These calculated values have been blurred a little, so none is exact.

For the energy of the lowest-lying structure found with net charge -4 and pair distance 4.54 Å, referenced to the closest pair for substitutional strontium on the hafnium site neighboring substitutional strontium on the hafnium site in monoclinic HfO2, the approximate r2SCAN value is about -0.06 eV.
Question: For substitutional nitrogen on the oxygen site neighboring substitutional nitrogen on the oxygen site in zircon-type HfO4Si, what is the energy of the lowest-lying structure found with net charge -2 and pair distance 4.03 Å, referenced to the closest pair in approximate r2SCAN? Answer: about -0.04 eV.
Based on approximate r2SCAN, the energy of the lowest-lying structure found with net charge 0 and pair distance 3.64 Å, referenced to the closest pair for substitutional fluorine on the oxygen site neighboring substitutional nitrogen on the oxygen site in C-type O3Sc2 is estimated at 0.33 eV.
The approximate r2SCAN functional places the energy of the lowest-lying structure found with net charge -3 and pair distance 4.92 Å, referenced to the closest pair for substitutional carbon on the oxygen site neighboring substitutional indium on the hafnium site in m-HfO2 at 0.0 eV.
In the case of substitutional aluminum neighboring substitutional phosphorus in cubic diamond (C), the energy of the lowest-lying structure found with net charge 0 and pair distance 2.95 Å, referenced to the closest pair from approximate r2SCAN is about -1.50 eV.
